Neural-network predictions for materials that may not exist.

formula	symmetry	functional	static εr
trigonal BaNbO6Sb	P-31c, no. 163	ML-r2SCAN	14.4